Estimated by a model fitted to DFT

When Y2C(10-14) (R-3m) on top of AuZn(110) (Pm-3m) is calculated with estimated r2SCAN+rVV10, the W_sep is 2.5 J/m².
When HfGe2(010) (Cmcm) on top of BaF2(111) (Fm-3m) is calculated with estimated r2SCAN+rVV10 (remark: this method failed a lab check: work of separation), the W_sep is 0.73 J/m².
When NiB(110) (Cmcm) on top of GaSb(110) (F-43m) is calculated with estimated r2SCAN+rVV10 (remark: this method failed a lab check: work of separation), the W_sep is 1.66 J/m².
We ran estimated r2SCAN+rVV10 on Ta2Ni(110) (I4/mcm) on top of RuAl(100) (Pm-3m) and found that its W_sep is 6.89 J/m².
When Sm(0001) (P63/mmc) on top of ScRh3(111) (Pm-3m) is calculated with estimated r2SCAN+rVV10, the W_sep is 3.62 J/m².
We ran estimated r2SCAN+rVV10 on Cu(111) (Fm-3m) on top of Te3SeO8(001) (P-1) (remark: this method failed a lab check: work of separation) and found that its W_sep is 0.45 J/m².
When Ga(100) (Cmce) on top of HoMg(100) (Pm-3m) is calculated with estimated r2SCAN+rVV10, the W_sep is 2.67 J/m².
When NdSe(100) (Fm-3m) on top of Mo3Ge(110) (Pm-3n) is calculated with estimated r2SCAN+rVV10, the W_sep is 2.47 J/m².
When CoSn2(100) (I4/mcm) on top of Ta2Ni(101) (I4/mcm) is calculated with estimated r2SCAN+rVV10, the W_sep is 3.39 J/m².
When Nb(110) bonded to ZrSiO4(100) is calculated with estimated r2SCAN+rVV10 (remark: this method failed a lab check: a work of adhesion's change between two substrates), the W_sep is 1.63 J/m².
When Nb2O5(100) (C2/c) on top of AgInSe2(101) (I-42d) is calculated with estimated r2SCAN+rVV10, the W_sep is 0.41 J/m².
When Al3Sc(111) bonded to Nb2C(0001) is calculated with estimated r2SCAN+rVV10 (remark: this method has passed no lab check, and failed one on pairs that react), the W_sep is 3.86 J/m².
We ran estimated r2SCAN+rVV10 on Pd(100) (Fm-3m) on top of Mo2N(101) (I41/amd) and found that its W_sep is 4.61 J/m².
We ran estimated r2SCAN+rVV10 on CrB(111) (Cmcm) on top of CuPN2(101) (I-42d) (remark: this method failed a lab check: work of separation) and found that its W_sep is 2.41 J/m².
We ran estimated r2SCAN+rVV10 on K(110) bonded to MoO2(−101) (remark: this method has passed no lab check, and failed one on pairs that react) and found that its W_sep is 1.36 J/m².
When SrNb4O6(001) (P4/mmm) on top of KDyS2(0001) (R-3m) is calculated with estimated r2SCAN+rVV10 (remark: this method failed a lab check: work of separation), the W_sep is 0.48 J/m².
When Ti3Al(0001) (P63/mmc) on top of Zr2InN(0001) (P63/mmc) is calculated with estimated r2SCAN+rVV10, the W_sep is 4.02 J/m².
When ZrSiO4(110) (I41/amd) on top of AlSb(100) (F-43m) is calculated with estimated r2SCAN+rVV10, the W_sep is 0.97 J/m².
We ran estimated r2SCAN+rVV10 on Co(0001) (P63/mmc) on top of Zr(0001) (P63/mmc) and found that its W_sep is 4.44 J/m².
We ran estimated r2SCAN+rVV10 on Rh(111) (Fm-3m) on top of CdTe(111)B (F-43m) (remark: this method failed a lab check: work of separation) and found that its W_sep is 2.11 J/m².
We ran estimated r2SCAN+rVV10 on PtSi(101) (Pnma) on top of Ag2BaSnS4(100) (I222) (remark: this method failed a lab check: work of separation) and found that its W_sep is 1.13 J/m².
When Co2Al9(101) (P21/c) on top of Ta2C(01-11) (P-3m1) is calculated with estimated r2SCAN+rVV10, the W_sep is 3.5 J/m².
We ran estimated r2SCAN+rVV10 on Pd3Sn(111) (Pm-3m) on top of NbIr(101) (P4/mmm) and found that its W_sep is 3.91 J/m².
When Ta4AlC3(0001) (P63/mmc) on top of Mg3Sb2(0001) (P-3m1) is calculated with estimated r2SCAN+rVV10 (remark: this method failed a lab check: work of separation), the W_sep is 2.22 J/m².